Estimates for ideal, clean interfaces

At the ML-predicted r2SCAN+rVV10 level, Fm-3m Al(111) on Pbcm PbO(100) (remark: this method failed a lab check: work of separation) shows a work of separation of 0.47 J/m². At the ML-predicted r2SCAN+rVV10 level, Pnnm CuSe2(010) on P-3m1 MgCl2(0001) (remark: this method failed a lab check: work of separation) shows a work of separation of 0.18 J/m².